CuCd2InS4 [I-42m] | ML-r2SCAN | electron Frohlich coupling 0.304
orthorhombic Mg2ZnSeS2 [Cmc2_1] | ML-r2SCAN | electron Frohlich coupling 0.74